Learned estimates of DFT results for known or invented materials (not calculations)

With ML-DFT (r2SCAN), we obtain for the (110) surface of Nb2V2Mo3 (C2/m) a work function of 3.91 eV.
Calculations on a monoclinic Na3YbTa4O12(111) slab (Pm) with ML-DFT (r2SCAN) yield a work function of 2.99 eV.